Estimates, from a fitted model

For each compound: ML-estimated Debye temperature [kelvins]; ML-estimated thermal conductivity [W/(m K)]
Zr₃(Ir₃Ru₄)₂ | 390 33.6
SV₂ | 513 7.1
YAg₀.₀₂Cu₀.₃₈Te₂ | 198 1.03
W4Pd3Te16 | 151 4.58
Mo₃B | 547 38.6
Fe₀.₁₂Ni₀.₈₈ | 458 112
Sr₂Zn₂MnP₂O₂ | 290 2.42
SrCu₂SnSe₄ | 218 0.86
HfS2O6 | 280 3.46
Rb₃AgSb₄Te₈ | 153 0.464
Ce₂Mn₃As₅ | 269 2.70
SrMg₂Cu₉ | 306 65
Zr₂Ni₀.₇₉Fe₀.₂₁ (No. 140) | 224 7.7
KZrAgTe3 | 151 0.59
Ba₅Mn₄Ni₆Sb₆P₄ | 249 10.5
La2Yb3Co5 | 179 6.5